Predictions of a model fitted to DFT for materials that may not exist (not calculations)

Within ML-r²SCAN, an amorphous SiO2/HfO2 gate stack with 75% Mo–25% Tl oxide dipole layer (remark: a learned potential made the glass; this method failed a lab check; the HfO2 is largely crystalline) is found to have a ΔVT of -0.57 V.
Within ML-r²SCAN, an amorphous SiO2/HfO2 gate stack with 75% Ra–25% Sr oxide dipole layer (remark: a learned potential made the glass; this method failed a lab check; the HfO2 is largely crystalline) is found to have a ΔVT of -1.19 V.